Approximate values from a learned model.

compound	functional	interface energy [J/m²]
ZnSe(001) contacted by ReO3	ML-r²SCAN	-0.17